Machine-learning estimates, not calculations

Q: What does estimated HSE06 give for Ge on Al's site next to In on La's site in rhombohedral LaAlO3 (remark: shallow levels aren't counted)?
A: The location of ε(+1/0) above the valence band edge is 4.94 eV.

Task: estimate the estimated HSE06 result for a K_i interstitial beside Sr on the Hf site in HfO2 (Pca21) (remark: shallow levels aren't counted).
Answer: location of ε(-1/-3) above the valence band edge 5.84 eV

Q: What does ML-predicted HSE06 give for Re on the Zr sublattice and P substituting for Zr side by side in baddeleyite (ZrO2) (remark: shallow levels aren't counted)?
A: The transition level above valence band (+2/+1) is 3.69 eV.

Task: estimate the ML-predicted HSE06 result for the V_Ce-Mn_i pair in fluorite CeO2 (remark: shallow levels aren't counted).
Answer: +4/+3 ionization level above the VBM 0.4 eV

Task: estimate the ML-predicted HSE06 result for Al on Mo's site next to Cl on S's site in 2H-MoS2 (remark: shallow levels aren't counted).
Answer: ε(-1/-2) − E_V 0.81 eV

Task: estimate the ML-estimated HSE06 result for a Be atom occupying an In site paired with substitutional Sr on the In sublattice in zinc-blende InP (F-43m) (remark: shallow levels aren't counted).
Answer: thermodynamic charge transition level (0/-2) from the valence band 0.43 eV

Task: estimate the estimated HSE06 result for Be substituting for In next to Sr on the In sublattice in bixbyite In2O3 (Ia-3) (remark: shallow levels aren't counted).
Answer: location of ε(0/-1) above the valence band edge 1.52 eV

Q: What does estimated HSE06 give for a single La atom replacing Ge with an interstitial Li atom as its nearest neighbour in rutile GeO2 (remark: shallow levels aren't counted)?
A: The position of the +1/0 level above the VBM is 0.59 eV.

Task: estimate the ML-predicted HSE06 result for interstitial N directly beside Sn substituting for Ge in α-Ge (remark: shallow levels aren't counted).
Answer: +1/0 charge-state transition energy above the VBM 0.29 eV

Q: What does surrogate HSE06 give for K on Ga's site next to Sc on Zn's site in crystalline InGaZnO4, with Ga and Zn ordered in rows (remark: shallow levels aren't counted)?
A: The transition level above valence band (+2/+1) is 0.09 eV.

Task: estimate the ML-estimated HSE06 result for a nearest-neighbor pair of Ti at a Mg site and a C atom occupying an O site in MgO (Fm-3m) (remark: shallow levels aren't counted).
Answer: position of the +1/0 level above the VBM 2.86 eV

Q: What does surrogate HSE06 give for the La_Sr-Si_O complex in tetragonal SrTiO3 (remark: shallow levels aren't counted)?
A: The +5/+3 level relative to the VBM is 2.26 eV.

Q: What does ML-estimated HSE06 give for the P-on-Al substitution paired with the F-on-O substitution at nearest-neighbour distance in theta-Al2O3 (C2/m) (remark: shallow levels aren't counted)?
A: The +1/-1 level, VBM-referenced is 5.1 eV.

Q: What does ML-estimated HSE06 give for Be replacing a Si atom next to a vacant N site in β-Si3N4 (remark: shallow levels aren't counted)?
A: The ε(+1/-1) referenced to the valence band edge is 1.34 eV.

Q: What does estimated HSE06 give for O on Si's site next to interstitial N in diamond cubic Si (Fd-3m) (remark: shallow levels aren't counted)?
A: The ε(+1/0) above the valence band maximum is 0.67 eV.

Task: estimate the ML-predicted HSE06 result for Zn substituting for W and the V_S defect on neighbouring sites in bulk 2H-WS2 (remark: shallow levels aren't counted).
Answer: ε(-1/-2) above the valence band maximum 1.04 eV

Task: estimate the ML-predicted HSE06 result for a Cr_i interstitial next to a K atom at an interstitial site in CuAu-I ordered InGaAs2 (P-4m2) (an ordered alloy) (remark: shallow levels aren't counted).
Answer: +1/0 thermodynamic level (from VBM) 0.6 eV

Task: estimate the ML-HSE06 result for H at an interstitial site and Ge occupying one Si site on neighbouring sites in 4H-SiC (remark: shallow levels aren't counted).
Answer: +1/-1 charge-state transition energy above the VBM 1.85 eV

Q: What does ML-HSE06 give for interstitial F next to interstitial Na in wurtzite GaN (remark: shallow levels aren't counted)?
A: The +1/0 charge-state transition energy above the VBM is 0.3 eV.

Q: What does estimated HSE06 give for a nearest-neighbor pair of Nb at a Sn site and Ca at a Sn site in rutile SnO2 (P42/mnm) (remark: shallow levels aren't counted)?
A: The ε(+1/0) above the valence band maximum is 0.46 eV.

Q: What does ML-HSE06 give for B on Si's site next to Zn on Si's site in α-quartz SiO2 (remark: shallow levels aren't counted)?
A: The position of the -1/-2 level above the VBM is 3.15 eV.

Q: What does surrogate HSE06 give for a Ca_Al substitution next to interstitial lithium in w-AlN (remark: shallow levels aren't counted)?
A: The +1/0 level relative to the VBM is 0.63 eV.

Task: estimate the ML-estimated HSE06 result for a complex of C on the S site and a Cl interstitial in sphalerite (ZnS) (remark: shallow levels aren't counted).
Answer: +1/0 charge-state transition energy above the VBM 0.8 eV

Task: estimate the ML-estimated HSE06 result for Mg occupying one Zr site directly beside the K interstitial in HfZrO4 (Pc) (an ordered alloy) (remark: shallow levels aren't counted).
Answer: transition level above valence band (+1/-1) 0.97 eV

Task: estimate the ML-estimated HSE06 result for the first-neighbour pair formed by the I-on-Se substitution and Si at a site normally held by Zn in cubic ZnSe (remark: shallow levels aren't counted).
Answer: +3/+1 ionization level above the VBM 1.27 eV

Task: estimate the estimated HSE06 result for the nearest-neighbour configuration of one Zn atom in an interstitial position and the Li_i defect in wurtzite ZnO (remark: shallow levels aren't counted).
Answer: +3/+1 ionization level above the VBM 2.28 eV

Q: What does estimated HSE06 give for a Na interstitial beside Re at a Sn site in romarchite (SnO) (remark: shallow levels aren't counted)?
A: The +3/+2 level, VBM-referenced is 0.08 eV.

Task: estimate the surrogate HSE06 result for a hydrogen atom at an interstitial site beside indium at a germanium site in SiGe, ordered as zinc blende (the real alloy is random) (remark: shallow levels aren't counted).
Answer: location of ε(0/-2) above the valence band edge 0.99 eV

Q: What does ML-predicted HSE06 give for a complex of interstitial F and the W-on-Ga substitution at nearest-neighbour separation in zinc-blende GaAs (remark: shallow levels aren't counted)?
A: The transition level for +2/+1 relative to the VBM is 0.48 eV.

Task: estimate the ML-HSE06 result for Sr on the Si sublattice immediately neighbouring one Zn atom in place of a host Si atom in sinoite (Si2N2O) (remark: shallow levels aren't counted).
Answer: -3/-4 level, VBM-referenced 3.73 eV

Q: What does surrogate HSE06 give for the Ga_C-O_i pair in C (Fd-3m) (remark: shallow levels aren't counted)?
A: The +1/0 level, VBM-referenced is 1.09 eV.

Task: estimate the surrogate HSE06 result for N at an interstitial site in the first coordination shell of substitutional In on the Ga site in β-Ga2O3 (remark: shallow levels aren't counted).
Answer: (+2/+1) level measured from the valence band maximum 1.17 eV